ML estimates (not first-principles results).

[ML-r²SCAN+rVV10] Al₂O₃ (0001) (R3̄c) covered by MoP₂ (111) (Cmc2₁) (remark: this method failed a lab check): work per unit area to separate the interface into two free surfaces = 0.9 J m⁻²